ML estimates for known or invented materials (not calculations).

orthorhombic Al<sub>2</sub>Ti<sub>3</sub>Zr<sub>2</sub>SrO<sub>14</sub> (space group Pmm2) by ML-r²SCAN => phonon free energy F<sub>ph</sub>(100 K) 72.4 meV per atom
rhombohedral magnesium zirconium trioxide (space group R3c) by ML-r²SCAN => phonon free energy F<sub>ph</sub>(100 K) 67.9 meV per atom
orthorhombic Nb<sub>2</sub>NiB (space group Pnma) by ML-r²SCAN => phonon free energy F<sub>ph</sub>(100 K) 48.6 meV per atom
RbY(CO3)F2 (space group Pnma) by ML-r²SCAN => phonon free energy F<sub>ph</sub>(100 K) 73.4 meV per atom
orthorhombic Sn<sub>2</sub>Hg<sub>3</sub>CuS<sub>8</sub> (space group Imm2) by ML-r²SCAN => phonon free energy F<sub>ph</sub>(100 K) 25.6 meV per atom
orthorhombic Al<sub>5</sub>P<sub>3</sub>Se<sub>3</sub> (space group Pmm2) by ML-r²SCAN => phonon free energy F<sub>ph</sub>(100 K) 46.6 meV per atom
cubic Cr<sub>4</sub>PtZnO<sub>8</sub> (space group F-43m) by ML-r2SCAN+U => phonon free energy F<sub>ph</sub>(100 K) 71.3 meV per atom
tetragonal SnPbCs (space group I-42m) by ML-r²SCAN => phonon free energy F<sub>ph</sub>(100 K) -4.0 meV per atom
cubic Mn<sub>2</sub>Np<sub>2</sub>O<sub>7</sub> (space group Fd-3m) by ML-r2SCAN+U => phonon free energy F<sub>ph</sub>(100 K) 51.8 meV per atom
monoclinic MnGeTe<sub>4</sub> (space group P2/m) by ML-r2SCAN+rVV10 => phonon free energy F<sub>ph</sub>(100 K) 13.7 meV per atom
orthorhombic AlCu<sub>2</sub> (space group Pnma) by ML-r²SCAN => phonon free energy F<sub>ph</sub>(100 K) 32.6 meV per atom
trigonal calcium diiodide (space group P-3m1) by ML-r2SCAN+rVV10 => phonon free energy F<sub>ph</sub>(100 K) 8.3 meV per atom
monoclinic InBiO<sub>4</sub> (space group P2) by ML-r²SCAN => phonon free energy F<sub>ph</sub>(100 K) 59.5 meV per atom
trigonal Eu<sub>2</sub>H<sub>3</sub>Br (space group P-3m1) by ML-r²SCAN => phonon free energy F<sub>ph</sub>(100 K) 81.1 meV per atom
cubic Bi<sub>2</sub>Sn<sub>2</sub>O<sub>7</sub> (space group Fd-3m) by ML-r2SCAN+U => phonon free energy F<sub>ph</sub>(100 K) 53.5 meV per atom
rhombohedral AgBa<sub>2</sub>As (space group R-3m) by ML-r2SCAN+rVV10 => phonon free energy F<sub>ph</sub>(100 K) 1.6 meV per atom
Th4Nb15HCSe6S7 (space group Imm2) by ML-r²SCAN => phonon free energy F<sub>ph</sub>(100 K) 39.0 meV per atom
triclinic Ru<sub>6</sub>Mn<sub>10</sub>TaCaS<sub>16</sub> (space group P1) by ML-r2SCAN+rVV10 => phonon free energy F<sub>ph</sub>(100 K) 37.4 meV per atom
CsCdBr3 (space group Pnma) by ML-r2SCAN+U+rVV10 => phonon free energy F<sub>ph</sub>(100 K) 4.5 meV per atom
monoclinic Y<sub>2</sub>Te<sub>3</sub>S<sub>12</sub> (space group P2<sub>1</sub>) by ML-r²SCAN => phonon free energy F<sub>ph</sub>(100 K) 31.2 meV per atom
CsFeSiO4 (space group Pna21) by ML-r²SCAN => phonon free energy F<sub>ph</sub>(100 K) 69.7 meV per atom
triclinic SbAs<sub>3</sub>Se<sub>6</sub> (space group P-1) by ML-r2SCAN+rVV10 => phonon free energy F<sub>ph</sub>(100 K) 16.8 meV per atom
Y2TiO5 (space group Pnma) by ML-r²SCAN => phonon free energy F<sub>ph</sub>(100 K) 65.2 meV per atom
monoclinic CrAlF<sub>5</sub> (space group C2/c) by ML-r2SCAN+U => phonon free energy F<sub>ph</sub>(100 K) 59.5 meV per atom